Surrogate-model predictions

With ML-predicted HSE06, we obtain for the Au-on-Ge substitution directly beside the Zn_Ge substitutional defect in SiGe, ordered as zinc blende (the real alloy is random) (remark: shallow levels aren't counted) an energy of the -1/-2 transition below the conduction band bottom of 0.64 eV.